# Surrogate-model predictions for real and hypothetical materials (not first-principles results)

Task: estimate the ML-r²SCAN result for Li-doped Al at 450 K.
Answer: ΔG$_{seg}$ at grain boundaries -0.23 eV

Task: estimate the ML-r²SCAN result for C in Al at 900 K.
Answer: ΔG$_{seg}$ at grain boundaries -0.45 eV

Q: What does ML-r²SCAN give for the Ca impurity in HCP Co at T = 600 K?
A: The ΔG$_{seg}$ at grain boundaries is -1.37 eV.

Task: estimate the ML-r²SCAN result for Ir-doped Ni at 400 K.
Answer: ΔG$_{seg}$ at grain boundaries -0.23 eV

Q: What does ML-r²SCAN give for F-doped Cu at 400 K?
A: The ΔG$_{seg}$ at grain boundaries is -1.01 eV.

Q: What does ML-r²SCAN give for Pt-doped Co at 650 K?
A: The ΔG$_{seg}$ at grain boundaries is -0.30 eV.

Task: estimate the ML-r²SCAN result for Zn-doped Al at 800 K.
Answer: ΔG$_{seg}$ at grain boundaries -0.16 eV

Task: estimate the ML-r²SCAN result for Be-doped Co at 400 K.
Answer: ΔG$_{seg}$ at grain boundaries -0.34 eV